Approximate values from a learned model for known or invented materials:

a-GeSbTe (atomic ratio Ge:Sb:Te = 12:20:68) was studied in ML-HSE06 (remark: a learned potential made the glass), where its predicted bandgap energy with band tails omitted equals 1.18 eV. La$_2$SeS$_2$ (space group Cmc2$_1$) (at 300 kelvin) was studied in ML-r2SCAN+rVV10, where its lattice contribution to thermal conductivity in the isotopically pure limit equals 2.12 W/mK.